{"compound": "Cu2 Mg4 O21 S2 Se4", "space_group": "Pm, #6", "method": "ML-DFT-r2SCAN", "remark": "without LO-TO splitting", "highest-frequency Γ mode without LO–TO splitting [cm⁻¹]": 1152}
{"compound": "Li2W2O6·2H2O", "space_group": "Pnma", "method": "ML-DFT-r2SCAN", "enthalpy of formation [eV/atom]": -1.83}
{"compound": "HgₓZn₁₋ₓSe (x = 0.125)/InₓGa₁₋ₓP (x = 0.25) grown on GaP(001)", "method": "ML-HSE06+SOC", "remark": "this method failed a lab check", "ΔE_v (Hg₀.₁₂₅Zn₀.₈₇₅Se relative to In₀.₂₅Ga₀.₇₅P) [eV]": -0.12}
{"compound": "AlN(0001̄)/V₂H interface", "method": "ML-DFT-r2SCAN", "interfacial energy γ [J/m²]": 2.14}
{"compound": "HfZrSc2SnC3", "space_group": "Pm", "method": "ML-DFT-r2SCAN", "plasma frequency ω_p [eV]": 3.79}
{"compound": "NaInF4", "space_group": "I41/amd", "method": "ML-DFT-r2SCAN", "rigidity modulus [GPa]": 31.5}
{"compound": "CdₓMg₁₋ₓS (x = 0.9375)/MgSe grown on ZnSe₀.₅Te₀.₅(110)", "method": "ML-HSE06+SOC", "remark": "this method failed a lab check", "ΔE_c (MgSe relative to Cd₀.₉₃₇₅Mg₀.₀₆₂₅S) [eV]": 1.16}
{"compound": "Cc Cu2SiS3(010) on Fm-3m CrN(100)", "method": "ML-r²SCAN+rVV10 with HSE06 band edges", "ΔE_v (Cu₂SiS₃ relative to CrN) [eV]": 0.13}